Q: What does ML-r²SCANh give for P4 Pt1 Si1 in P2$_{1}$/c, monoclinic?
A: The estimated smallest direct gap is 1.2 eV.

Q: What does ML-DFT (r2SCAN) give for Os4AlC3 in P63/mmc?
A: The universal anisotropy is 0.20.

Q: What does ML-DFT (r2SCAN) give for NiPtRh2 in I4/mmm?
A: The ε″ (interband, 2 eV) is 28.

Q: What does ML-r²SCAN+rVV10 shifted to the HSE06 gap give for C$_{3}$H$_{9}$Ba$_{2}$NO$_{7}$S in P-1, triclinic?
A: The birefringence Δn at 589 nm is 0.06.

Q: What does ML-DFT (r2SCAN) give for La4Hf2MnBe2Rh6 in C2?
A: The ε″ (interband, 1.25 eV) is 29.

Q: What does ML-r²SCAN+rVV10 give for Ca4AgN in Cmcm?
A: The Debye temperature is 262 K.

Q: What does ML-r²SCAN+rVV10 give for U2Re3O2N8H5 in P1?
A: The Young modulus is 146 GPa.

Task: estimate the ML-DFT (r2SCAN) result for O4 S3 Sr4 in Pm, monoclinic.
Answer: B 55 GPa